According to ML-r2SCAN+rVV10, Fe (110) on top of KTaO3 (110) (remark: this method failed a lab check) has a work of separation of 1.56 J/m2.
According to ML-r2SCAN+rVV10, Sr (111) on top of NbB (010) (remark: this method failed a lab check) has a work of separation of 1.78 J/m2.
At the ML-r2SCAN+rVV10 level, Pd (111) on top of zinc blende-type SiC (110) (remark: this method failed a lab check) shows a work of separation of 3.75 J/m2.
At the ML-r2SCAN+rVV10 level, Cr (110) on top of NbSi2 (11−21) (remark: this method failed a lab check) shows a work of separation of 4.02 J/m2.
According to ML-r2SCAN+rVV10, Co(0001) on W2C(111) (ζ-Fe2N structure) (remark: this method failed a lab check) has a work of separation of 3.82 J/m2.
At the ML-r2SCAN+rVV10 level, Pd(111) on B-ended HfB2(0001) (aluminium diboride structure) (remark: this method failed a lab check) shows a work of separation of 4.65 J/m2.
At the ML-r2SCAN+rVV10 level, CuZn (110) on top of WO3 (−101) (remark: this method failed a lab check) shows a work of separation of 0.63 J/m2.
According to ML-r2SCAN+rVV10, Ni (001) on top of NiSi (111) (remark: this method failed a lab check) has a work of separation of 4.21 J/m2.
At the ML-r2SCAN+rVV10 level, Al3Sc (111) on top of YOF (0001) (remark: this method failed a lab check) shows a work of separation of 0.43 J/m2.
According to ML-r2SCAN+rVV10, Cu (001) on top of anatase-type TiO2 (001) (remark: this method failed a lab check) has a work of separation of 1.20 J/m2.
At the ML-r2SCAN+rVV10 level, Cu (111) on top of NiSi (210) (remark: this method failed a lab check) shows a work of separation of 3.06 J/m2.
According to ML-r2SCAN+rVV10, Ti (0001) on top of MoSi2 (110) (remark: this method failed a lab check) has a work of separation of 4.74 J/m2.